Surrogate-model predictions for real and hypothetical materials:

crystal; space group; functional; remark; predicted direct band gap [eV]
ordered LiSi1.5Ge0.5N3; Cmc21, No. 36; ML-r²SCAN; -; 4.8
Rb3NbTeSe3; Pnma, No. 62; ML-HSE; -; 2.5
Ac(OH)2Br; P21/m; ML-HSE; -; 5.8
RbLaZnSe3; Cmcm; ML-HSE; -; 3.0
SbLa2F9; Cc, No. 9; ML-HSE; -; 6.5
Ag2AlIO6; R3, No. 146; ML-HSE; -; 2.2
Li2PdPb2F16; Cmmm; ML-r2SCAN+U+rVV10; -; 1.3
CsPbPuI6; P1, No. 1; ML-HSE; -; 2.9
AuCuGeS3; Cc, No. 9; ML-r²SCAN; -; 1.1
ZnGa2SnP4; I-42m, No. 121; ML-HSE; -; 2.0
LiKGa2S4; I-4; ML-HSE; -; 4.0
Mo(SO4)2; R-3, No. 148; ML-r2SCAN+U; -; 1.4
B3As2Sb; P63mc; ML-HSE; -; 2.0
Sr2ZnSe2F2; P-4m2, No. 115; ML-HSE; -; 3.1
C18H36F6N4NiO6Te4; P-1, No. 2; ML-HSE; -; 3.3
Li2DyTaO6; Pc; ML-HSE; 4f levels left out; 5.2